Machine-learning estimates, not calculations

Q: What does ML-estimated r²SCAN+rVV10 give for the NbGa3(112)/In6S7(001) interface (remark: this method failed a lab check: work of separation)?
A: The ideal work of separation is 1.04 J/m2.

Q: What does ML-estimated r²SCAN+rVV10 give for R3m NiS(11-20) on Fdd2 Y3Ge5(001)?
A: The ideal work of separation is 1.68 J/m2.